Neural-network predictions for materials that may not exist (not calculations)

BaPdWO$_6$ (P312); ML-DFT (r2SCAN); longitudinal acoustic velocity: 4.83 km s⁻¹
BaNi(CrO$_4$)$_2$ (C222); ML-r2SCAN+U; largest phonon DOS gap: 360 cm-1
Mg$_{39}$Cr$_{26}$Au$_{10}$ (P-1); ML-DFT (r2SCAN); interband part of Im ε(ω) at a photon energy of 2 eV: 22.8
Hf$_6$ZrV$_3$Ni$_2$Ge$_{12}$ (Amm2); ML-DFT (r2SCAN); ρ$_{0λ}$ product: 36.4 ×10⁻¹⁶ Ω m²